Estimates from a network trained on simulations for materials that may not exist (not calculations):

Formula & Symmetry & System & Functional & Remark & Result \\
\hline
cubic TmBe$_{13}$ & No. 226 & - & ML-hybrid DFT (HSE06) & 4f levels left out & predicted energy gap 0.00 eV \\
ZrO2-terminated BaZrO$_{3}$ (001) (cubic perovskite structure)–CuPd (110) interface & - & - & ML-r2SCAN+rVV10 & this method failed a lab check & ideal work of separation 1.33 J/m^2 \\
trigonal Mg$_{12}$Zr$_{3}$Tl$_{9}$Ga$_{8}$ & No. 164 & - & ML-DFT (r2SCAN) & - & incompressibility 54 GPa \\
TiAl$_{2}$ deposited on GaN (0001) & - & - & ML-r2SCAN with HSE06 band edges & this method failed a lab check & E$_{c}$ − E$_{F}$ at the interface 0.35 eV \\
Y4GaHfSe4 & I4/m & (110) surface & ML-DFT (PBEsol) & - & surface energy per unit area 0.81 J/m^2 \\
monoclinic Cs$_{3}$CdVSe$_{5}$ & No. 12 & - & ML-r2SCANh & - & E$_{form}$ -1.16 eV per atom \\
Ta5Si3 on AlN(10-10) & - & - & ML-r2SCAN with HSE06 band edges & this method failed a lab check & E$_{c}$ − E$_{F}$ at the interface 2.50 eV \\
orthorhombic lead monoxide & No. 63 & - & ML-HSE06, on the structure from rev-vdW-DF2 & - & HSE06 electronic dielectric constant 6.58 \\
bilayer of CuSe$_{2}$I & - & - & ML-r2SCAN+rVV10 & this method failed a lab check & W$_{sep}$ 0.277 J/m^2 \\
glassy Bi$_{2}$O$_{3}$-doped ZrO$_{2}$ (22.7 mol% Bi$_{2}$O$_{3}$) & - & - & ML-r2SCAN+rVV10 & a learned potential made the glass & E$_{form}$ -2.88 eV per atom \\
KCl (100)/Rb$_{2}$PtS$_{2}$ (011), coincidence cell 2 & - & - & ML-r2SCAN+rVV10 with HSE06 band edges & - & VBO (KCl − Rb$_{2}$PtS$_{2}$) -3.56 eV \\
glassy SrO-SiO$_{2}$-MgO (33 mol% SiO$_{2}$ and 12 mol% MgO, balance SrO) & - & - & ML-r2SCAN+rVV10 & a learned potential made the glass & Young modulus 66 GPa \\
Lu14.3Si14.3Zr11.1O36.8N23.5 glass & - & - & ML-r2SCAN+rVV10 & a learned potential made the glass & Young modulus 129 GPa \\
triclinic NbFeNi$_{8}$Pt$_{8}$ & No. 2 & - & ML-DFT (r2SCAN) & - & shear elastic modulus 90 GPa \\
cubic Ti$_{2}$Rh$_{6}$Si & No. 225 & (111) surface & ML-BEEF-vdW, on RPBE's structures & - & CH$_{3}$ adsorption energy (BEEF-vdW) 0.40 eV \\
orthorhombic barium monoaluminate & No. 62 & - & ML-DFT (r2SCAN) & - & predicted energy gap 3.93 eV \\
NaCl (110) (rock salt structure)–Pd (001) interface & - & - & ML-r2SCAN+rVV10 with HSE06 band edges & - & E$_{c}$ − E$_{F}$ at the interface 2.86 eV \\
Pnma SrZrO3(010) on R-3m KNdS2(0001) & - & - & ML-r2SCAN+rVV10 with HSE06 band edges & 4f levels left out & VBO (SrZrO$_{3}$ − KNdS$_{2}$) -1.93 eV \\
ScAs on InGaAs2(110) & - & - & ML-r2SCAN with HSE06 band edges & this method failed a lab check & E$_{c}$ − E$_{F}$ at the interface 0.01 eV \\
crystalline Tc$_{3}$Pd on top of a-HfO$_{2}$, with 7 interfacial O atoms per nm² & - & - & ML-DFT (r2SCAN) & a learned potential made the glass; this method failed a lab check & Φ$_{m}$,eff 5.33 eV \\
amorphous Si89Sr11 oxynitride with 29% N & - & - & ML-hybrid DFT (HSE06) & a learned potential made the glass & predicted bandgap with tail states 4.45 eV \\
monoclinic La$_{4}$As$_{3}$N$_{2}$ & No. 12 & - & ML-r2SCAN+rVV10 & - & Drude plasma frequency 1.76 eV \\
glassy Al$_{0.52}$Si$_{0.48}$O$_{1.31}$N$_{0.29}$ & - & - & ML-r2SCAN+rVV10 & a learned potential made the glass & density 2.83 g/cm3 \\
LaNbO$_{4}$ (22$\bar{1}$)/AlInAs$_{2}$ (100) [zincblende (110)] interface & - & - & ML-r2SCAN+rVV10 & this method failed a lab check & ideal work of separation 1.14 J/m^2 \\